Rough figures, taken from calculations and perturbed at random.

The approximate HSE06 prediction for the binding energy (positive if they attract) (B_Si(-1) + P_Si(-1) → B_Si–P_Si(-2)) of B substituting for Si adjacent to P substituting for Si in disilicon dinitride oxide (Si$_2$N$_2$O) (Cmc2$_1$) is -0.44 eV.
Going by approximate HSE06, the binding energy (positive if they attract) (Fermi level at the valence band's top) for Ca on Al's site next to Mg on Al's site in α-Al2O3 (R-3c) (remark: the host may rearrange around Ca_Al–Mg_Al(+2)) should be about 0.41 eV.
The approximate PBE0 data give the binding energy (positive if they attract) (Be_Al(0) + v_N(+2) → Be_Al–v_N(+2)) for Be substituting for Al adjacent to a N vacancy defect in aluminium nitride (AlN) as 2.99 eV.
If you need the binding energy (positive if they attract) (N_O(+4) + v_O(+2) → N_O–v_O(+6)) for N on O's site next to a vacancy of O in rutile SnO2 (P42/mnm) (remark: N_O–v_O(+6) may not be converged; the host may rearrange around N_O–v_O(+6); N_O(+4) may not be converged; the host may rearrange around N_O(+4)), approximate HSE06 gives about -1.5 eV.
The approximate PBE0 functional places the binding energy (positive if they attract) (W_Hf(-2) + H_i(-1) → W_Hf–H_i(-3)) for W substituting for Hf adjacent to H at an interstitial site in hafnium zirconate (HfZrO$_4$) (Pc, an ordered alloy) (remark: some electrons of W_Hf–H_i(-3) may be the host's own) at about 0.42 eV.
Approximate HSE06 | Ga substituting for In adjacent to Hf substituting for In in bixbyite indium sesquioxide (Ia$\bar{3}$) | binding energy (positive if they attract) (Fermi level at mid-gap) | -0.24 eV
The approximate HSE06 number for the binding energy (positive if they attract) (Fermi level at the valence band's top) of a Ga antisite on the Zn site adjacent to a Zn vacancy defect in indium gallium zinc oxide (InGaZnO$_4$) (P2/m, an ordered alloy) (remark: the host may rearrange around Ga_Zn–v_Zn(+2); a lower state of Ga_Zn–v_Zn(+2) may be missing; the host may rearrange around v_Zn(+1); a lower state of v_Zn(+1) may be missing) is 0.09 eV.
The table lists the approximate HSE06 binding energy (positive if they attract) (N_O(-1) + H_i(-1) → N_O–H_i(-2)) for a N antisite on the O site adjacent to H at an interstitial site in disilicon dinitride oxide (Si$_2$N$_2$O) (Cmc2$_1$) as about -0.2 eV.
For Be substituting for Ga adjacent to an As vacancy defect in CuAu-I ordered GaInAs$_2$ (an ordered alloy), approximate r²SCAN gives the binding energy (positive if they attract) (Be_Ga(-1) + v_As(+1) → Be_Ga–v_As(0)) as 0.5 eV.
In approximate r²SCAN, the binding energy (positive if they attract) (Hf_Si(0) + Mg_Si(-2) → Hf_Si–Mg_Si(-2)) associated with Hf substituting for Si adjacent to Mg substituting for Si in alpha-quartz silicon(IV) oxide is -0.14 eV.
Applied to C substituting for O adjacent to N substituting for O in hafnium zirconate (HfZrO$_4$) (Pc, an ordered alloy) (remark: C_O–N_O(+5) may not be converged; the host may rearrange around C_O(+6); C_O(+6) may not be converged; a level of C_O–N_O may be missing), approximate PBE0 gives the binding energy (positive if they attract) (C_O(+6) + N_O(-1) → C_O–N_O(+5)) as 2.85 eV.
In this work, the binding energy (positive if they attract) (N_O(+1) + H_i(+1) → N_O–H_i(+2)) for N substituting for O adjacent to H at an interstitial site in rhombohedral lanthanum aluminum oxide (R$\bar{3}$c) (remark: the host may rearrange around N_O–H_i(+2)) at the approximate PBE0 level is 0.29 eV.
